Machine-learning estimates for materials that may not exist

With ML-r²SCAN, we obtain for BaPd4Rh (F-43m) a dip reflectance of 48 %.